Surrogate-model predictions

Mo migration by the vacancy mechanism in SiC (space group F-43m) (3C, on C's site, paired with a vacancy of C, charge +1) was studied in ML-r2SCAN, where its migration barrier equals 5.59 eV. Migration of the gold interstitial in monoclinic hafnium oxide (space group P2₁/c) (+1 charge state) was studied in estimated HSE06, where its migration barrier equals 2.5 eV. Within ML-estimated HSE06, a nearest-neighbor W_Al–Sr_Al pair in θ-alumina (space group C2/m) is found to have an Eb (Sr_Al⁻¹ + W_Al⁻¹ -> (Sr_Al-W_Al)⁻², isolated defects minus complex) of -0.19 eV. Within ML-predicted HSE06, a nearest-neighbor O_N–Mn_Al pair in wurtzite aluminum nitride (space group P6₃mc) is found to have an Eb (Mn_Al⁻¹ + O_N⁺¹ -> (Mn_Al-O_N)⁰, isolated defects minus complex) of 1.11 eV. A nearest-neighbor Crᵢ–O_Si pair in c-silicon was studied in ML-HSE06, where its Eb (neutral pair from neutral constituents, isolated defects minus complex) equals 2.16 eV.